compound  symmetry  system  functional  remark  result
LuYO2(O2)  Cm  Lu vacancy defect, at the allowed chemical potentials that minimize its formation energy  ML-r2SCAN with HSE06 band edges  further charges may be stable  formation energy (EF = Eg/2) 0.5 eV
a-HfO2-ZrO2-Al2O3-Nb2O5 (31.4 mol% ZrO2, 10.5 mol% Al2O3 and 5.8 mol% Nb2O5, balance HfO2)  -  -  ML-r2SCAN+rVV10  a learned potential made the glass  Young's modulus of elasticity 140 GPa
Si4Ge3Bi4Ir6Au3  R3m  -  ML-r2SCAN  -  shear modulus 34 GPa
Pt3Sn(111) on KTaO3(110) (cubic perovskite structure)  -  -  ML-r2SCAN+rVV10 with HSE06 band edges  -  barrier height ΦBn 0.0 eV
Hf3SiO8  I-42m  Cl-for-O substitution  ML-r2SCAN with HSE06 band edges  further charges may be stable  charge-state transition level (+/0) referenced to the VBM 5.6 eV
YIr3Cu2  P-3m1  -  ML-r2SCAN  -  formation energy -0.3 eV per atom
MnP2O6  Pm-3n  (221) surface  an ML model of the study of adsorption in HSE06 (starting from r2SCAN's structures)  -  OH adsorption energy (HSE06) 0.9 eV
amorphous As20In5Te39S36  -  -  ML-r2SCAN+rVV10  a learned potential made the glass  density (d) 4.5 g/cc
a-SiO2-B2O3-TiO2-SrO (16.1 mol% TiO2, 16.1 mol% SrO and 14.9 mol% B2O3, balance SiO2)  -  -  ML-r2SCAN+rVV10  a learned potential made the glass  density (d) 2.8 g/cc
RaC2O4·H2O  C2/m  -  ML-r2SCAN  -  low-frequency dielectric constant 6.4
a-Ga54B35Si11  -  -  ML-r2SCAN  a learned potential made the glass  density (d) 5.2 g/cc
KSbS  P2_1/m  -  ML-HSE06  -  predicted E_gap 0.8 eV
Ca2Zn9Cd3Se14  C2  -  ML-HSE06  -  electronic part of the relative permittivity (εel) 5.6
MgCN2  R-3m  S on N's site  ML-HSE06  further charges may be stable  charge-state transition level (+/0) referenced to the VBM 2.8 eV
Mg4PdAg3  P4/mmm  neutral Pd vacancy, Pd-rich  ML-r2SCAN  -  defect formation energy 1.7 eV
Zr7Se4S7  P21/m  -  ML-r2SCAN+D4  -  shear modulus 36 GPa
CaPbCoF6  P-31c  for T = 300 K  ML-r2SCAN+U  -  lattice thermal conductivity κl in the absence of isotopic disorder 1.5 W m⁻¹ K⁻¹
Ba2Cd2Se3S  P-43m  S migration by the interstitial mechanism, path: the easiest  ML-HSE06 on a learned potential's paths  -  migration barrier 0.6 eV
amorphous Si0.7Ti0.3O2 on GaN  -  -  ML-r2SCAN with hybrid band edges  a learned potential made the glass; this method failed a lab check  conduction-band edge of Si0.7Ti0.3O2 above that of GaN 2.1 eV
TiTa3Sb4  Cmmm  (010) surface  ML-r2SCAN  -  r²SCAN ΔE_ads(H) -0.8 eV
La2MgO2Se2  Ibam  -  ML-r2SCAN+U  -  shear modulus 35 GPa
Al2SiO5(001) (andalusite type)–TiN(001) interface  -  -  ML-r2SCAN+rVV10 with HSE06 band edges  -  barrier height ΦBn 2.5 eV
Ga in Ru at 600 K  -  -  ML-r2SCAN  -  grain boundary segregation free energy -0.5 eV
In2TaO6  P4_2/mnm  -  ML-r2SCAN  without LO-TO splitting  highest phonon wavenumber at q = 0 (without LO–TO splitting) 770 1/cm